- MgCd2Te2S (space group Cmc21): ML-r2SCAN+rVV10 elastic modulus c44 12.5 GPa
- AlZnLi2Te4 (space group I-42m, no. 121): ML-r2SCAN+rVV10 elastic modulus c44 10.3 GPa
- NbTaCsSbO8 (space group P-1, no. 2): ML-r2SCAN meta-GGA elastic modulus c44 49.1 GPa
- ordered Zn0.75Cd0.25Se (space group P-43m, no. 215): ML-r2SCAN meta-GGA elastic modulus c44 36.1 GPa
- Sr2Ca2Pt3 (space group R-3m): ML-r2SCAN meta-GGA elastic modulus c44 24.3 GPa
- TiLaAs (space group P63/mmc, no. 194): ML-r2SCAN meta-GGA elastic modulus c44 51.9 GPa
- Ba4Sc4Al2Ga9Au11 (space group P4/mmm): ML-r2SCAN meta-GGA elastic modulus c44 30.8 GPa
- AgPd2La3 (space group P4/mmm, no. 123): ML-r2SCAN meta-GGA elastic modulus c44 12.7 GPa
- Sr4Y2Zn6IrPt7 (space group P-4m2): ML-r2SCAN meta-GGA elastic modulus c44 29.2 GPa
- Pt3Ni4Co2Zr9 (space group P4/mmm, no. 123): ML-r2SCAN meta-GGA elastic modulus c44 44.5 GPa
- AgCu2Sr4Ba2Cl3O6 (space group P21, no. 4): ML-r2SCAN meta-GGA elastic modulus c44 24.6 GPa
- SnPt2Dy (space group Fm-3m, no. 225): ML-r2SCAN meta-GGA elastic modulus c44 24.3 GPa